Machine-learning estimates, not calculations

ML-predicted HSE06 gives the (Ni_i–N_i) defect complex in Si an Eb for EF at the CBM (energy cost of separating the pair) of 0.86 eV.